Estimated by a model fitted to DFT

Within ML-estimated HSE06, C on Ge's site next to interstitial Cl in germanium (remark: shallow levels aren't counted) is found to have a ε(+1/0) referenced to the valence band edge of 0.59 eV.